Estimates for ideal, clean interfaces

{"compound": "P-62m CaP(10-10) on P31c Si3N4(10-10)", "method": "ML-r2SCAN+rVV10", "work of interfacial separation [J/m²]": 2.88}
{"compound": "Fm-3m CoSi2(110) on P63/mcm Hf5Si3(10-10)", "method": "ML-r2SCAN+rVV10", "work of interfacial separation [J/m²]": 4.02}
{"compound": "R3̄c CaCO₃(0001) with a Pm3̄m FeNi₃(111) overlayer", "method": "ML-r2SCAN+rVV10", "remark": "this method failed a lab check: work of separation", "work of interfacial separation [J/m²]": 0.88}
{"compound": "I4₁/amd ZrSiO₄(100) with a P4₂/m PdS(101) overlayer", "method": "ML-r2SCAN+rVV10", "work of interfacial separation [J/m²]": 0.46}
{"compound": "P4₁2₁2 SiO₂(001) with a Pnma Sr₂Ge(100) overlayer", "method": "ML-r2SCAN+rVV10", "work of interfacial separation [J/m²]": 2.96}
{"compound": "Cmcm TiSi2(010) on Fd-3m MgSc2S4(100)", "method": "ML-r2SCAN+rVV10", "remark": "this method failed a lab check: work of separation", "work of interfacial separation [J/m²]": 1.24}
{"compound": "Pm-3m TiRu(110) on P42/m PdS(110)", "method": "ML-r2SCAN+rVV10", "remark": "this method failed a lab check: work of separation", "work of interfacial separation [J/m²]": 2.85}
{"compound": "Fd3̄m LaPt₂(111) with an I4/mmm In(110) overlayer", "method": "ML-r2SCAN+rVV10", "work of interfacial separation [J/m²]": 2.28}
{"compound": "P3221 SiO2(10-10) on P-3m1 CaMg2Bi2(0001)", "method": "ML-r2SCAN+rVV10", "work of interfacial separation [J/m²]": 1.8}
{"compound": "Pm-3n V3Si(111) on P63/mmc Pm(0001)", "method": "ML-r2SCAN+rVV10", "work of interfacial separation [J/m²]": 3.33}
{"compound": "interface between RuAl(110) and MoB(110) (α-MoB structure)", "method": "ML-r2SCAN+rVV10", "remark": "this method has passed no lab check, and failed one on pairs that react", "work of separation (WoS) [J/m²]": 4.1}
{"compound": "P3̄m1 BaMg₂Bi₂(0001) with a R3̄m BaGeF₆(112̄0) overlayer", "method": "ML-r2SCAN+rVV10", "work of interfacial separation [J/m²]": 0.53}
{"compound": "Fm3̄m CaF₂(110) with a P6₃/mmc Ta₂GaC(0001) overlayer", "method": "ML-r2SCAN+rVV10", "remark": "this method failed a lab check: work of separation", "work of interfacial separation [J/m²]": 0.79}
{"compound": "Cmc2₁ Sr₂Nb₂O₇(010) with a Fm3̄m Li₂Te(111) overlayer", "method": "ML-r2SCAN+rVV10", "work of interfacial separation [J/m²]": 0.7}
{"compound": "I4/mmm Ba₄Sb₂O(101) with a P6₃/mmc Os(101̄1) overlayer", "method": "ML-r2SCAN+rVV10", "remark": "this method failed a lab check: work of separation", "work of interfacial separation [J/m²]": 1.85}
{"compound": "P4₂/nmc HfO₂(001) with a Fm3̄m HfN(100) overlayer", "method": "ML-r2SCAN+rVV10", "remark": "this method failed a lab check: work of separation", "work of interfacial separation [J/m²]": 2.04}